Estimated by a model fitted to DFT

[estimated r2SCAN+rVV10] ε-Cu15Si4(110)/cubic Ca(110) interface: work of separation = 2.29 J/m²
[estimated r2SCAN+rVV10] R-3m KErTe2(0001) on F-43m InAs(111)A: work of separation = 0.32 J/m²
[estimated r2SCAN+rVV10] Pnma NiSi(111) on P63/mmc ScAl3C3(0001) (remark: this method failed a lab check: work of separation): work of separation = 2.83 J/m²
[estimated r2SCAN+rVV10] P63/mmc Be(10-10) on P63/mmc Ti(0001): work of separation = 4.23 J/m²
[estimated r2SCAN+rVV10] Fm-3m Au(100) on Fm-3m LiI(111) (remark: this method failed a lab check: work of separation): work of separation = 0.59 J/m²
[estimated r2SCAN+rVV10] hexagonal ScB2(11-20)/hexagonal Cd(10-10) interface: work of separation = 2.15 J/m²
[estimated r2SCAN+rVV10] hexagonal Ta2GaC(0001)/monoclinic NbTe2(20-1) interface: work of separation = 1.98 J/m²
[estimated r2SCAN+rVV10] trigonal Sc2C(0001)/WC-type ZrTe(10-10) interface: work of separation = 2.02 J/m²
[estimated r2SCAN+rVV10] cubic MgPd(100)/monoclinic CoGe(110) interface: work of separation = 2.88 J/m²
[estimated r2SCAN+rVV10] fcc Ag(111)/CsCl-type TbZn(110) interface: work of separation = 2.16 J/m²
[estimated r2SCAN+rVV10] cubic Co2MnSi(110)/hexagonal PbI2(0001) interface (remark: this method failed a lab check: work of separation): work of separation = 0.46 J/m²
[estimated r2SCAN+rVV10] CuPd(110) on B-ended VB2(0001) (aluminium diboride structure) (remark: this method has passed no lab check, and failed one on pairs that react): work of separation = 3.78 J/m²
[estimated r2SCAN+rVV10] orthorhombic Cu3Sn(100)/orthorhombic Rb2PtS2(013) interface (remark: this method failed a lab check: work of separation): work of separation = 0.89 J/m²
[estimated r2SCAN+rVV10] Immm Nb3B4(001) on I4/mmm Ca2ZnN2(001) (remark: this method failed a lab check: work of separation): work of separation = 1.58 J/m²
[estimated r2SCAN+rVV10] tetragonal TaAs(103)/FeB-type ZrGe(001) interface: work of separation = 1.93 J/m²
[estimated r2SCAN+rVV10] monoclinic TaS3(10-2)/cubic CaO(100) interface (remark: this method failed a lab check: work of separation): work of separation = 0.33 J/m²